Predictions of a model fitted to DFT for possibly hypothetical materials

[ML-r²SCAN] La2MgNi9 (R3m): G = 51 GPa
[ML-r²SCAN+U] LaTiSbO6 (P2_1/c): G = 56 GPa
[ML-r²SCAN] Pd3Cu2 (Cmce): G = 51 GPa
[ML-r²SCAN] NbCoRuZn (F-43m): G = 90 GPa
[ML-r²SCAN+U] BiMn2Au5O12 (Cm): G = 33 GPa
[ML-r²SCAN] Ca2Pd7Al12 (P-6): G = 38 GPa
[ML-r²SCAN+U] Ra2AlGaGeO7 (P-1): G = 31 GPa
[ML-r²SCAN+rVV10] Bi8Sb4As6S3 (R-3m): G = 26 GPa
[ML-r²SCAN] K6BaSb2Te10 (P6_3mc): G = 7 GPa
[ML-r²SCAN+rVV10] Mg7Hg6ReTi14 (R3): G = 42 GPa
[ML-r²SCAN+rVV10] Ca3ZnSe4 (P3m1): G = 11 GPa
[ML-r²SCAN] BaPdAl2 (Cmcm): G = 29 GPa
[ML-r²SCAN] La2RhPt6B (R-3m): G = 49 GPa
[ML-r²SCAN] SrScReO6 (P312): G = 43 GPa
[ML-r²SCAN] In7V8TcO32 (C2): G = 52 GPa
[ML-r²SCAN] Cs2Lu4Si8TaN17 (P1): G = 77 GPa